Estimated by a model fitted to DFT

monoclinic hafnium oxide, Sn–Ag complex (Sn<sub>Hf</sub>–Ag<sub>Hf</sub>) by surrogate HSE06 (remark: shallow levels aren't counted) -> trap level E<sub>t</sub> − E<sub>v</sub> (2-/3-) 2.05 eV